{"formula": "AlIn3Te4S2", "sg": "Pm", "case": "neutral Vac(In) defect, indium-rich environment", "xc": "ML-r2SCAN", "defect formation energy [eV]": 2.65}
{"formula": "Au3NiPd2", "sg": "P4/mmm", "case": "neutral Vac(Ni) defect, nickel-rich environment", "xc": "ML-r2SCAN", "defect formation energy [eV]": 0.51}
{"formula": "BiV7O19", "sg": "P-6c2", "case": "neutral V vacancy, V-rich", "xc": "ML-r2SCAN", "defect formation energy [eV]": 10.96}
{"formula": "CaHfSe3", "sg": "Pnma", "case": "neutral Se vacancy, Se-rich", "xc": "ML-r2SCANh", "defect formation energy [eV]": 3.82}
{"formula": "Ti2NiRuSb2", "sg": "I-42d", "case": "neutral Ni vacancy, Ni-rich", "xc": "ML-r2SCAN+rVV10", "defect formation energy [eV]": 1.82}
{"formula": "YbNi3", "sg": "P6_3/mmc", "case": "neutral Vac(Ni) defect, nickel-rich environment", "xc": "ML-r2SCAN", "defect formation energy [eV]": 0.83}
{"formula": "B4PF9", "sg": "Pnma", "case": "neutral Vac(B) defect, boron-rich environment", "xc": "ML-r2SCAN", "defect formation energy [eV]": 3.62}
{"formula": "Ta2MgSi", "sg": "P3m1", "case": "neutral Vac(Si) defect, silicon-rich environment", "xc": "ML-r2SCAN", "defect formation energy [eV]": 3.17}